| Crystal | Space group | Case | Functional | Remark | Ionization potential [eV] |
|---|---|---|---|---|---|
| Y2OS2 | Immm | (121) surface | ML-r²SCAN | - | 5.46 |
| SmAlSF4 | Cmcm | (011) surface | ML-r²SCAN+rVV10 | 4f levels left out | 6.71 |